Wherever a method is named below, the value is a machine-learned estimate of what it would give, not a calculation or measurement. Some random noise has been added.

Density functional theory with estimated r²SCAN+rVV10 puts the relaxed work of adhesion for an interface holding a sheet density of 1.1e15 S atoms per cm² between Sn(100) and TiN(001) (rock salt structure) (remark: this method has passed no lab check, and failed one on pairs that react) at 1.35 J/m².
Within the estimated r²SCAN+rVV10 approximation, the separation energy per unit area (after relaxation, impurity kept on the side that minimizes the energy) for the Zn(0001)/HfSi(111) (FeB structure) boundary decorated with C impurities at 1.3e15 cm⁻² (remark: this method has passed no lab check, and failed one on pairs that react) takes the value about 0.97 J/m².
What does estimated DFT (r2SCAN) give for the relaxed work of separation (cost per unit area of detaching the film, with the impurity on the more favourable face) of Ca(111) bonded to Al-terminated Ti2AlC(0001) (211 MAX structure) with 11.4 C atoms per square nanometre in between (remark: not checked against measurements)? 0.9 J/m².
Turning to a layer of Ag(001) on a substrate of WO2(111) (tugarinovite structure) with 4.6 atoms of H per square nanometre sandwiched between them (remark: not checked against measurements), the estimated DFT (r2SCAN) relaxed film-substrate work of separation amounts to 0.8 J/m².
The short answer is that the estimated r²SCAN+rVV10 relaxed film-substrate work of separation for the In(101)/HfO2(-111) (baddeleyite structure) junction incorporating S at 2/3 monolayer coverage (remark: this method failed a lab check: a work of adhesion's change between two substrates) is 0.79 J/m².
The estimated DFT (r2SCAN) data give the relaxed work of separation (impurity left on the energetically preferred surface) for an interface holding O at a dose of 7.4e14 cm^-2 between Pb(111) and AlPO4(10-12) (berlinite structure) (remark: not checked against measurements) as 0.41 J/m².
If you need the relaxed interfacial work of separation for the interface between Sn(100) and TaSi2(10-11) (C40 structure) containing Mn at 9.9 atoms per nm² (remark: not checked against measurements), estimated DFT (r2SCAN) gives 2.5 J/m².
Q: What is the estimated r²SCAN+rVV10 relaxed film-substrate work of separation for the Mg(0001)/W-terminated WC(0001) (tungsten carbide structure) interface with 3.0 F atoms per square nanometre (remark: this method has passed no lab check, and failed one on pairs that react)? A: about 2.5 J/m².
